# A fitted model's guesses

CdCu4Si3TeS8 [C2/m], Cu on Cd's site, in the growth that favours it most
functional: ML-r²SCAN with HSE06 band edges
remark: further charges may be stable
defect formation energy at mid-gap: -0.22 eV

hexagonal silicon carbide [P6_3mc, hexagonal], Cr(Si), growth conditions giving the lowest defect formation energy
functional: ML-r²SCAN with HSE06 band edges
remark: further charges may be stable
defect formation energy at mid-gap: 1.87 eV

monoclinic DyKS2 [C2, monoclinic], K(i), growth conditions giving the lowest defect formation energy
functional: ML-r²SCAN+rVV10 with HSE06 band edges
remark: further charges may be stable
defect formation energy at mid-gap: 1.02 eV

orthorhombic AuZn2AgS4 [Pmn2_1, orthorhombic], P(S), growth conditions giving the lowest defect formation energy
functional: ML-r²SCAN with HSE06 band edges
remark: further charges may be stable
defect formation energy at mid-gap: 1.98 eV

monoclinic MnNa2Ge2S6 [Cc, monoclinic], H(i)
functional: an ML model of the study of a defect (r²SCAN, against HSE06's band edges)
remark: further charges may be stable
defect formation energy (DFE) with EF at the center of the band gap, under defect-favoring growth conditions: 1.36 eV

monoclinic Zn2Si2SbP3 [C2, monoclinic], Al(Si)
functional: an ML model of the study of a defect (r²SCAN+rVV10, against HSE06's band edges)
remark: further charges may be stable
defect formation energy (DFE) with EF at the center of the band gap, under defect-favoring growth conditions: 0.20 eV

orthorhombic lithium oxide [Pnma, orthorhombic], S(i), growth conditions giving the lowest defect formation energy
functional: ML-r²SCAN with HSE06 band edges
remark: further charges may be stable
defect formation energy at mid-gap: 4.99 eV

tetragonal Zn2CdMg2Te5 [I-4m2, tetragonal], Al(i), growth conditions giving the lowest defect formation energy
functional: ML-r²SCAN+rVV10 with HSE06 band edges
remark: further charges may be stable
defect formation energy at mid-gap: 2.25 eV

monoclinic potassium metaphosphate [P2_1/c, monoclinic], In(O), growth conditions giving the lowest defect formation energy
functional: ML-r²SCAN with HSE06 band edges
remark: further charges may be stable
defect formation energy at mid-gap: 2.99 eV

rhombohedral Na4NNb3O12 [R3, rhombohedral], Ti(Nb)
functional: an ML model of the study of a defect (r²SCAN, against HSE06's band edges)
remark: further charges may be stable
defect formation energy (DFE) with EF at the center of the band gap, under defect-favoring growth conditions: -0.13 eV

Sr2Al2O5 [Ima2], Mg on Al's site
functional: an ML model of the study of a defect (r²SCAN, against HSE06's band edges)
remark: further charges may be stable
defect formation energy (DFE) with EF at the center of the band gap, under defect-favoring growth conditions: -0.86 eV

orthorhombic magnesium orthosilicate [Pnma, orthorhombic], Li(i)
functional: an ML model of the study of a defect (r²SCAN, against HSE06's band edges, with one trapped carrier's self-interaction removed)
remark: further charges may be stable
defect formation energy (DFE) with EF at the center of the band gap, under defect-favoring growth conditions: 0.10 eV

rhombohedral Zn4SeS3 [R3m, rhombohedral], Cu(i)
functional: an ML model of the study of a defect (r²SCAN, against HSE06's band edges)
remark: further charges may be stable
defect formation energy (DFE) with EF at the center of the band gap, under defect-favoring growth conditions: 1.55 eV

Ca2LaNbO6 [Pc], Ho on Ca's site, in the growth that favours it most
functional: ML-r²SCAN with HSE06 band edges
remark: further charges may be stable
defect formation energy at mid-gap: -1.21 eV

hexagonal Zn4Tb6S13 [P6_3mc, hexagonal], Mg(Zn), growth conditions giving the lowest defect formation energy
functional: ML-r²SCAN+rVV10 with HSE06 band edges
remark: further charges may be stable
defect formation energy at mid-gap: 0.10 eV

monoclinic ZrTeSe4 [P2/m, monoclinic], V(Te), growth conditions giving the lowest defect formation energy
functional: ML-r²SCAN+rVV10 with HSE06 band edges
remark: further charges may be stable
defect formation energy at mid-gap: 0.97 eV

tetragonal GaHg2AgSe4 [I-42m, tetragonal], Hg(Ag), growth conditions giving the lowest defect formation energy
functional: ML-r²SCAN with HSE06 band edges
remark: further charges may be stable
defect formation energy at mid-gap: -0.35 eV

Cu2HgSiTe3S [Cm], Ta on Si's site, in the growth that favours it most
functional: ML-r²SCAN+rVV10 with HSE06 band edges
remark: further charges may be stable
defect formation energy at mid-gap: 1.95 eV

orthorhombic yttrium orthoaluminate [Pnma, orthorhombic], Mg(i)
functional: an ML model of the study of a defect (r²SCAN, against HSE06's band edges)
remark: further charges may be stable
defect formation energy (DFE) with EF at the center of the band gap, under defect-favoring growth conditions: 4.34 eV

monoclinic BiSb7Te12 [C2/m, monoclinic], In(Bi)
functional: an ML model of the study of a defect (r²SCAN+rVV10, against HSE06's band edges)
remark: further charges may be stable
defect formation energy (DFE) with EF at the center of the band gap, under defect-favoring growth conditions: -0.06 eV

orthorhombic perovskite SZO [Pnma, orthorhombic], La(Sr), growth conditions giving the lowest defect formation energy
functional: ML-r²SCAN with HSE06 band edges
remark: further charges may be stable
defect formation energy at mid-gap: -1.87 eV

Be9Al22Si9As40 [P2], B on Si's site
functional: an ML model of the study of a defect (r²SCAN, against HSE06's band edges)
remark: further charges may be stable
defect formation energy (DFE) with EF at the center of the band gap, under defect-favoring growth conditions: 0.42 eV

tetragonal HfZr3O8 [I-42m, tetragonal], H(i)
functional: an ML model of the study of a defect (r²SCAN, against HSE06's band edges)
remark: further charges may be stable
defect formation energy (DFE) with EF at the center of the band gap, under defect-favoring growth conditions: 1.16 eV

orthorhombic Ge5RuO12 [Cmmm, orthorhombic], V(O), growth conditions giving the lowest defect formation energy
functional: ML-r²SCAN with HSE06 band edges
remark: further charges may be stable
defect formation energy at mid-gap: 1.87 eV

InAl3O6 [P222], In on Al's site
functional: an ML model of the study of a defect (r²SCAN, against HSE06's band edges, with one trapped carrier's self-interaction removed)
remark: further charges may be stable
defect formation energy (DFE) with EF at the center of the band gap, under defect-favoring growth conditions: 0.65 eV

MgHg2CdSe4 [I-42m], interstitial H
functional: an ML model of the study of a defect (r²SCAN+rVV10, against HSE06's band edges)
remark: further charges may be stable
defect formation energy (DFE) with EF at the center of the band gap, under defect-favoring growth conditions: 0.93 eV

monoclinic ZnCu2GeTe3S [Cm, monoclinic], F(S), growth conditions giving the lowest defect formation energy
functional: ML-r²SCAN+rVV10 with HSE06 band edges
remark: further charges may be stable
defect formation energy at mid-gap: 1.57 eV

pyrochlore Pt2Gd2O7, Cr(Pt)
functional: an ML model of the study of a defect (r²SCAN, against HSE06's band edges, with one trapped carrier's self-interaction removed)
remark: further charges may be stable
defect formation energy (DFE) with EF at the center of the band gap, under defect-favoring growth conditions: 0.40 eV

cubic Bi4Cu3La3 [I-43d, cubic], Ni(i)
functional: an ML model of the study of a defect (r²SCAN+rVV10, against HSE06's band edges)
remark: further charges may be stable
defect formation energy (DFE) with EF at the center of the band gap, under defect-favoring growth conditions: 1.56 eV

tetragonal In2Ba3O6 [I4/mmm, tetragonal], V(Ba), growth conditions giving the lowest defect formation energy
functional: ML-r²SCAN with HSE06 band edges
remark: further charges may be stable
defect formation energy at mid-gap: 2.82 eV

WO3 [P21/c], interstitial Li
functional: an ML model of the study of a defect (r²SCAN, against HSE06's band edges)
remark: further charges may be stable
defect formation energy (DFE) with EF at the center of the band gap, under defect-favoring growth conditions: -1.26 eV

orthorhombic La2S3O9 [Pnma, orthorhombic], O(i), growth conditions giving the lowest defect formation energy
functional: ML-r²SCAN with HSE06 band edges
remark: further charges may be stable
defect formation energy at mid-gap: 1.33 eV